However they are worded, all statements below give machine-learned estimates of the named method's results, not calculations or measurements. Some random noise has been added.

In ML-HSE06 hybrid DFT, the E$_{b}$ (energy released on pairing) for neutral defects associated with the Sb-Pt pair (Sb$_\text{Ge}$–Pt$_\text{Si}$) in zinc-blende GeSi (ordered alloy) is 1.5 eV.
ML-r2SCAN+rVV10 relaxed adhesion energy (work per area to split the interface, minimized over which surface keeps the impurity) for a film of Co(0001) on Al-terminated V2AlC(0001) with N at 6.0 atoms per nm² at the interface (remark: this method has passed no lab check, and failed one on pairs that react): 3.1 J m-2.
The ML-r2SCAN meta-GGA value of the segregation energy (energy change on moving the dopant from inside the semiconductor to its most stable interface site) for substitutional S at the boundary between Si(001) and a film of BaGe6 (remark: an idealized interface) is about -3.64 eV.
Density functional theory with ML-HSE06 hybrid DFT puts the binding energy of the complex (neutral defects, energy cost of separating the pair) for Mo on Sn's site next to Sb on Sn's site in rutile SnO2 (P42/mnm) at 1.7 eV.
If ML-r2SCAN meta-GGA is used for the Ga_Si substitutional defect located at the Si(110)/NbIr boundary (remark: an idealized interface), the resulting segregation energy (negative when the best interface site is more stable than a site inside the semiconductor) is -0.8 eV.
For a vanadium-on-Zn substitution complexed with a F-on-S substitution in zinc-blende ZnS (F4̄3m), ML-HSE06 hybrid DFT gives the binding energy (neutral pair from neutral constituents, positive if bound) as 1.4 eV.
Here the pairing energy for neutral pair from neutral constituents (isolated defects minus complex) for a complex of a H interstitial and substitutional Au on the B site in BN (F-43m) is given by ML-HSE06 hybrid DFT as 3.43 eV.
For an Ag_i-Au_i pair in 2H-S2W (P6_3/mmc), the ML-HSE06 hybrid DFT binding energy (> 0 is attractive) for neutral pair from neutral constituents is 0.66 eV.
The entry for the N interstitial added to the AsV cluster in α-Ge (remark: all defects neutral) records the ML-HSE06 hybrid DFT stepwise interstitial binding energy as 2.9 eV.
Here the impurity-modified work of separation for the interface between TiN(001) and Nb2O5(111) containing 5.0e14 B atoms per square centimetre (remark: not checked against measurements) is given by ML-r2SCAN meta-GGA as 1.2 J m-2.
In ML-r2SCAN meta-GGA, the segregation energy (energy change on moving the dopant from inside the semiconductor to its most stable interface site) associated with Ge on the Si sublattice sitting between the ScPd3 (relaxed from COD 1523568) film and the Si(111) surface (remark: an idealized interface) is -0.4 eV.
Modelling the zirconium-niobium pair (Zr(Ge)–Nb(Si)) in zinc-blende SiGe (an ordered alloy) with ML-HSE06 hybrid DFT, one finds that the binding energy (positive if they attract) (between neutral defects) is 2.4 eV.
